Estimated by a model fitted to DFT

Formula, Functional, Remark, Work of separation [J/m2]
Cmcm HfTe5(010) on top of I4/mmm Ba2ZnN2(101), surrogate r²SCAN+rVV10, this method failed a lab check: work of separation, 0.6
R-3c AlF3(01-12) on top of F-43m BAs(110), surrogate r²SCAN+rVV10, -, 0.7
I4/mmm Pt2Si(112) on top of R-3m KErS2(10-14), surrogate r²SCAN+rVV10, this method failed a lab check: work of separation, 1
P6_3mc CdSe(10-10) on top of P2/c ZnWO4(110), surrogate r²SCAN+rVV10, -, 0.7
Fd-3m HfMo2(110) on top of Fm-3m Xe(111), surrogate r²SCAN+rVV10, this method failed a lab check: work of separation, 0.4
Ce(111) coating on Mo2B(101), surrogate r²SCAN+rVV10, "this method has passed no lab check, and failed one on pairs that react", 3.7
P6_3/mmc WS2(0001) on top of I-42d AgAlTe2(103), surrogate r²SCAN+rVV10, -, 0.2
I-42d CuGaSe2(101) on top of Fm-3m Li2S(110), surrogate r²SCAN+rVV10, -, 0.5